ML estimates (not simulated directly).

compound & symmetry & theory & valence-band hole effective mass [m_e] \\
\hline
TiMnLaSrO$_{6}$ & P1 & ML-r2SCAN+U & 1.27 \\